Machine-learning estimates, not calculations

## monoclinic ZrO2, N at an interstitial site and a vacancy left by a missing Zr atom on neighbouring sites
surrogate HSE06 results
charge-neutral pair binding energy: 4.62 eV

## rutile TiO2, calcium atom occupying a titanium site next to fluorine on the oxygen site
surrogate HSE06 results
charge-conserving binding energy for Ca_Ti(0) + F_O(+1) → Ca_Ti–F_O(+1): 0.36 eV

## monoclinic HfO2, complex of interstitial Cu and interstitial Mn
ML-estimated HSE06 results
binding energy, neutral complex from neutral partners: 1.47 eV

## 4H-SiC (P63mc), one Ru atom in place of a host Si atom directly beside the N interstitial
ML-estimated HSE06 results
binding energy (positive if they attract) (Ru_Si(0) + N_i(-1) → Ru_Si–N_i(-1)): 1.62 eV

## zinc-blende SiGe, In_Si-Sb_Si pair, an ordered alloy
ML-HSE06 results
charge-conserving binding energy for In_Si(-1) + Sb_Si(+1) → In_Si–Sb_Si(0): 0.2 eV

## zircon-type HfSiO4, Cu-on-Si substitution adjacent to the Si interstitial
ML-HSE06 results
equilibrium binding energy at the conduction band's bottom: -1.73 eV

## zinc-blende ZnTe, Ga_Zn-Cl_i complex
ML-predicted HSE06 results
energy lowering upon pairing, Ga_Zn(+1) + Cl_i(-1) → Ga_Zn–Cl_i(0): 0.58 eV

## h-BN (P63/mmc), substitutional Cd on the B sublattice next to a C_i interstitial
surrogate HSE06 results
defect-pair binding energy for Cd_B(-1) + C_i(-1) → Cd_B–C_i(-2): 0.18 eV

## β-Ga2O3 (C2/m), complex of S occupying one O site and B at a site normally held by Ga at nearest-neighbour separation
ML-estimated HSE06 results
Fermi-level-dependent binding energy at the host's own trapped hole's level: 1.23 eV

## zinc-blende CdTe (F-43m), W_Cd substitutional defect next to a single P atom replacing Te
ML-HSE06 results
binding energy for P_Te(-1) + W_Cd(+1) → P_Te–W_Cd(0): 0.56 eV

## HfZrO4 (Pc), first-neighbour pair formed by F substituting for O and the Se-on-O substitution, an ordered alloy
ML-HSE06 results
charge-neutral pair binding energy: 0.31 eV

## bulk 2H-WSe2, 1NN complex of the Nb-on-W substitution with the Ge-on-W substitution
surrogate HSE06 results
neutral binding energy: -0.02 eV

## diamond (C), one Be atom in place of a host C atom and a single F atom replacing C on neighbouring sites
ML-HSE06 results
binding energy for Be_C(-2) + F_C(0) → Be_C–F_C(-2): 3.62 eV

## wurtzite GaN (P63mc), Si on Ga's site next to a vacancy of Ga
surrogate HSE06 results
Fermi-level-dependent binding energy at the valence band's top: -0.3 eV

## zinc-blende ZnS, Ni_i interstitial beside an extra, interstitial hydrogen atom
ML-estimated HSE06 results
complex binding energy with E_F at the valence band's top: -0.88 eV

## tetragonal SrTiO3, La on Sr's site next to Sn on Sr's site
ML-predicted HSE06 results
Fermi-level-dependent binding energy at the conduction band's bottom: -0.08 eV

## diamond cubic Si (Fd-3m), C on Si's site next to F on Si's site
ML-HSE06 results
pair binding energy at total charge 0: 1.2 eV

## rhombohedral LaAlO3, Be_Al-F_O complex
ML-estimated HSE06 results
binding energy with pair and constituents neutral: 5.19 eV

## ceria (CeO2) (Fm-3m), substitutional Mg on the Ce site paired with the F-on-O substitution at nearest-neighbour distance
ML-HSE06 results
binding energy (positive if they attract) (F_O(+1) + Mg_Ce(0) → F_O–Mg_Ce(+1)): 0.48 eV

## theta-Al2O3, F interstitial in the first coordination shell of one Be atom in place of a host Al atom
ML-estimated HSE06 results
binding energy (positive if they attract) (Be_Al(-1) + F_i(-1) → Be_Al–F_i(-2)): -0.44 eV

## wurtzite AlN, Te on the N sublattice immediately neighbouring the Ge-on-Al substitution
ML-predicted HSE06 results
complex binding energy for total charge -1: 1.53 eV

## crystalline InGaZnO4, with Ga and Zn ordered in rows, P on the Ga site next to a K atom at an interstitial site
ML-HSE06 results
association energy for P_Ga(+2) + K_i(+1) → P_Ga–K_i(+3): -0.56 eV

## hexagonal La2O3, first-neighbour pair formed by As substituting for La and one Sr atom in place of a host La atom
surrogate HSE06 results
binding energy (positive if they attract) (As_La(-4) + Sr_La(-1) → As_La–Sr_La(-5)): -0.31 eV

## α-quartz GeO2, 1NN complex of La on the Ge sublattice with one Be atom in place of a host Ge atom
estimated HSE06 results
pair binding energy for a Fermi level at mid-gap: 1.55 eV

## zinc-blende GaP, C occupying one P site and substitutional Ta on the Ga site on neighbouring sites
ML-estimated HSE06 results
binding energy for all-neutral constituents: 1.87 eV

## rutile SnO2, 1NN complex of W on the Sn sublattice with Sr substituting for Sn
ML-predicted HSE06 results
binding energy of the pair in charge state 0: 2.17 eV

## zinc-blende ZnSe (F-43m), nearest-neighbour pair of substitutional Ti on the Zn site and an extra Na atom between lattice sites
ML-HSE06 results
binding energy with pair and constituents neutral: 0.19 eV

## litharge-type SnO, Si-on-O substitution immediately neighbouring an empty O lattice site
surrogate HSE06 results
pair binding energy at total charge 0: 0.73 eV

## wurtzite ZnO, As on the Zn sublattice with F at a site normally held by O as its nearest neighbour
ML-HSE06 results
binding energy of the pair in charge state +4: -1.65 eV

## beta-Si3N4, N vacancy paired with a single Si vacancy at nearest-neighbour distance
surrogate HSE06 results
stabilization energy of the pair in v_N(-1) + v_Si(-2) → v_N–v_Si(-3): 4.66 eV

## wurtzite BeO (P63mc), O occupying one Be site as a nearest neighbour of the Li-on-Be substitution
estimated HSE06 results
binding energy of the pair in charge state -1: 0.82 eV

## bixbyite Y2O3, C_Y-Sr_Y pair
surrogate HSE06 results
fixed-charge binding energy (q = -2): 0.25 eV